# ML estimates

Calculations on CaMg2Al2 (space group I4/mmm) with ML-DFT (r2SCAN) yield a formation energy from the elements of -0.1 eV per atom.